Properties of Sr0.2Ba3.8LaGe3SbSe13
ML-estimated fundamental gap: 1.87 electron-volts
Properties of Cs2Ag8Se5
ML-estimated fundamental gap: 0.87 electron-volts
Properties of Li2MgGe
ML-estimated fundamental gap: 0.83 electron-volts
Properties of Li2Al2GeS6
ML-estimated fundamental gap: 3.45 electron-volts